ML estimates for materials that may not exist (not calculations):

non-crystalline copper-yttrium (94 at.% Cu and 6 at.% Y) | ML-DFT-r2SCAN (remark: a learned potential made the glass; the modulus is about 15% above a fully relaxed glass's) | modulus of elasticity 86 GPa